{"formula": "monoclinic Nb4MoRh", "sg": "P2/m", "xc": "ML-r2SCAN", "reflectance (λ = 450 nm) [%]": 60}
{"formula": "tetragonal Ca2RhFe3Ge4", "sg": "P-4m2", "xc": "ML-r2SCAN", "reflectance (λ = 450 nm) [%]": 45}
{"formula": "orthorhombic ScFe3C2", "sg": "Amm2", "xc": "ML-r2SCAN", "reflectance (λ = 450 nm) [%]": 47}
{"formula": "Sc5Pt6Sn", "sg": "Immm", "xc": "ML-r2SCAN", "reflectance (λ = 450 nm) [%]": 29}
{"formula": "tetragonal Ti8Ge", "sg": "I4/mmm", "xc": "ML-r2SCAN", "reflectance (λ = 450 nm) [%]": 52}
{"formula": "monoclinic AuNi2Se4", "sg": "Cc", "xc": "ML-r2SCAN+rVV10", "reflectance (λ = 450 nm) [%]": 46}
{"formula": "orthorhombic CaPd2Zr5", "sg": "Immm", "xc": "ML-r2SCAN", "reflectance (λ = 450 nm) [%]": 54}
{"formula": "rhombohedral GeCr4S8", "sg": "R-3m", "xc": "ML-r2SCAN", "reflectance (λ = 450 nm) [%]": 35}
{"formula": "trigonal BaYPt2Sb2", "sg": "P-3m1", "xc": "ML-r2SCAN", "reflectance (λ = 450 nm) [%]": 31}
{"formula": "Ga9Ni2Pd3C10N6", "sg": "P4/mbm", "xc": "ML-r2SCAN", "reflectance (λ = 450 nm) [%]": 26}
{"formula": "triclinic Pd4GaSn2", "sg": "P1", "xc": "ML-r2SCAN", "reflectance (λ = 450 nm) [%]": 52}
{"formula": "hexagonal Nb2Zn3Cu3Ag3Rh3", "sg": "P-62m", "xc": "ML-r2SCAN", "reflectance (λ = 450 nm) [%]": 57}